Rough figures, taken from calculations and perturbed at random.

The W$_{sep}$ obtained with approximate r²SCAN+rVV10 for a film of AcH$_{2}$(110) [Fm$\bar{3}$m] on AlSb(110) [F$\bar{4}$3m] (remark: this method failed a lab check: work of separation) is about 1.76 J/m².
This section concerns a film of LaPb$_{3}$(100) [Pm$\bar{3}$m] on IrF$_{3}$(10$\bar{1}$1) [R$\bar{3}$c] (remark: this method failed a lab check: work of separation), whose W$_{sep}$ in approximate r²SCAN+rVV10 is 2.4 J/m².
Method: approximate r²SCAN+rVV10; property: W$_{sep}$; structure: a film of YZn(110) [Pm$\bar{3}$m] on TiO(201) [C2/m]; value: about 2.64 J/m².
With approximate r²SCAN+rVV10, the W$_{sep}$ for a film of MoO$_{2}$(100) [P4$_{2}$/mnm] on LiI(100) [Fm$\bar{3}$m] (remark: this method failed a lab check: work of separation) is about 0.6 J/m².
At the approximate r²SCAN+rVV10 level, the W$_{sep}$ for Rh(001) on InTaO4(−111) (wolframite structure) (remark: this method failed a lab check: a work of adhesion's change between two substrates) is about 1.66 J/m².
Note on the Mo-terminated MoB$_{2}$(0001) (rhombohedral MoB$_{2}$ type)/W(110) interface (remark: this method failed its lab check): W$_{sep}$ with approximate r²SCAN+rVV10 is 6.0 J/m².
The W$_{sep}$ that approximate r²SCAN+rVV10 assigns to a film of Nb$_{2}$AlC(0001) [P6$_{3}$/mmc] on Ca(111) [Fm$\bar{3}$m] is about 2.0 J/m².
The approximate r²SCAN+rVV10 W$_{sep}$ for F-43m ScNiSb(110) on Pnma LaGaO3(001) is about 1.52 J/m².
For a film of NiB(110) [Cmcm] on Y$_{2}$Ti$_{2}$O$_{7}$(110) [Fd$\bar{3}$m] (remark: this method failed a lab check: work of separation), the W$_{sep}$ expected from approximate r²SCAN+rVV10 is about 1.19 J/m².
The approximate r²SCAN+rVV10 prediction for the W$_{sep}$ of a film of ZrPtGe(001) [Pnma] on MoSe$_{2}$(0001) [P6$_{3}$/mmc] (remark: this method failed a lab check: work of separation) is about 1.09 J/m².
For a film of NdS(100) [Fm$\bar{3}$m] on Sr$_{2}$Ta$_{2}$O$_{7}$(010) [Cmcm] (remark: this method failed a lab check: work of separation), we find the approximate r²SCAN+rVV10 W$_{sep}$ to be about 1.26 J/m².
Density functional theory with approximate r²SCAN+rVV10 puts the W$_{sep}$ for the La-terminated La$_{2}$SiO$_{5}$(010) (X1 oxyorthosilicate type)/Ga(010) interface (remark: this method failed a lab check: a work of adhesion's change between two substrates) at 1.12 J/m².
Density functional theory with approximate r²SCAN+rVV10 puts the W$_{sep}$ for Fd-3m MgCu2(111) on Cmc21 Ge2ON2(110) (remark: this method failed a lab check: work of separation) at 2.62 J/m².
